Values estimated by a neural network (not first-principles results)

Crystal; Functional; Remark; Average nearest-neighbor bond length [Å]
melt-quenched amorphous Sr0.63In0.27Al0.1Ox; ML-r2SCAN+rVV10; a learned potential made the glass; 2.387
melt-quenched amorphous BaGaSiOx (Ba:Ga:Si = 81:10:9); ML-r2SCAN+rVV10; a learned potential made the glass; 2.583
melt-quenched amorphous La0.37Nb0.36Hf0.27Ox; ML-r2SCAN+rVV10; a learned potential made the glass; 2.235
melt-quenched amorphous La-Hf-O-N (cation ratio La:Hf = 91:9, N/(N+O) = 0.55); ML-r2SCAN+rVV10; a learned potential made the glass; 2.466
melt-quenched amorphous Ir–Ni–B (54 at.% Ir, 5 at.% Ni and 41 at.% B); ML-r2SCAN; a learned potential made the glass; 2.489
melt-quenched amorphous Ta–As–Se (22 at.% Ta, 35 at.% As and 43 at.% Se); ML-r2SCAN+rVV10; a learned potential made the glass; 2.485
melt-quenched amorphous Al-Si-O-N (cation ratio Al:Si = 67:33, N/(N+O) = 0.06); ML-r2SCAN+rVV10; a learned potential made the glass; 1.758
melt-quenched amorphous Ge–As–Se (50 at.% Ge, 11 at.% As and 39 at.% Se); ML-r2SCAN+rVV10; a learned potential made the glass; 2.475
amorphous La82Ti18 oxide; ML-r2SCAN+rVV10; a learned potential made the glass; 2.393
a-Fe–B–P (74 at.% Fe, 11 at.% B and 15 at.% P); ML-r2SCAN; a learned potential made the glass; 2.503
amorphous Se51Nb49 oxide; ML-r2SCAN+rVV10; a learned potential made the glass; 1.909
melt-quenched amorphous Si0.68Al0.16B0.16Ox; ML-r2SCAN+rVV10; a learned potential made the glass; 1.605
melt-quenched amorphous Ti0.45Al0.41Hf0.14Ox; ML-r2SCAN+rVV10; a learned potential made the glass; 1.927
amorphous Fe66B28W6; ML-r2SCAN; a learned potential made the glass; 2.442
melt-quenched amorphous Al0.48Ta0.27Y0.25Ox; ML-r2SCAN+rVV10; a learned potential made the glass; 2.019
melt-quenched amorphous Bi0.67Si0.26Al0.07Ox; ML-r2SCAN+rVV10; a learned potential made the glass; 2.122